Mg1 Ni4 Si6 (I-42m) / ML-PBEsol + spin-orbit coupling / resistivity at 300 K: 23.6 μΩ cm
Bi1 In4 Mg5 (P4/mmm) / ML-r2SCAN / resistivity at 300 K: 10.6 μΩ cm
C3 N2 Ti7 Zn3 (Pmmn) / ML-r2SCAN / resistivity at 300 K: 56 μΩ cm
MgFeIr6 (P4/mmm) / ML-PBEsol / resistivity at 300 K: 31.9 μΩ cm
Al3 Cd1 Ni1 Sn3 (Pm) / ML-PBEsol + spin-orbit coupling / resistivity at 300 K: 19.5 μΩ cm
ScGe2 (I41/amd) / ML-r2SCAN / resistivity at 300 K: 25.4 μΩ cm
Au2 Ca3 (P4/mbm) / ML-PBEsol / resistivity at 300 K: 26.0 μΩ cm
Se16 Te8 V9 W5 (Immm) / ML-r2SCAN / resistivity at 300 K: 161 μΩ cm
ScTiVTe2S2 (Cm) / ML-r2SCAN / resistivity at 300 K: 133 μΩ cm
As4 Fe1 Ga4 Mn1 Ta1 (P-4m2) / ML-PBEsol / resistivity at 300 K: 96 μΩ cm
Co1 Hf2 Nb1 Rh1 (Pm) / ML-PBEsol + spin-orbit coupling / resistivity at 300 K: 63 μΩ cm
Dy1 Ir4 Sc2 Sn1 Tc2 (P-4m2) / ML-r2SCAN / resistivity at 300 K: 26.4 μΩ cm
Mg2 Nd1 Pd1 (Cmcm) / ML-r2SCAN / resistivity at 300 K: 38.9 μΩ cm
Ge2NbN4 (P63/mmc) / ML-PBEsol / resistivity at 300 K: 53 μΩ cm
Ca2 Ni2 Rh1 (Immm) / ML-r2SCAN / resistivity at 300 K: 13.6 μΩ cm
B2 Ca1 Co1 Ir1 (P6₃22) / ML-r2SCAN / resistivity at 300 K: 35.7 μΩ cm
In2 Pt1 Sr1 (Cmcm) / ML-r2SCAN / resistivity at 300 K: 20.1 μΩ cm
Co1 Ni7 Pt7 Sc3 (Cm) / ML-PBEsol / resistivity at 300 K: 22.6 μΩ cm
Al4 C3 Mo1 (P6₃/mmc) / ML-r2SCAN / resistivity at 300 K: 42.3 μΩ cm
Pb1 Pt2 (P4/nmm) / ML-PBEsol + spin-orbit coupling / resistivity at 300 K: 37.4 μΩ cm
Ag9Ga2Sn (P4/mmm) / ML-PBEsol / resistivity at 300 K: 7.7 μΩ cm
ordered YIn₀.₂₅Al₀.₇₅ (P4/mmm) / ML-PBEsol + spin-orbit coupling / resistivity at 300 K: 31.1 μΩ cm
Au3 Co12 Mg1 (Pm-3m) / ML-PBEsol + spin-orbit coupling / resistivity at 300 K: 9.7 μΩ cm
Mo2 N10 Ta1 Ti8 (R3c) / ML-r2SCAN / resistivity at 300 K: 48 μΩ cm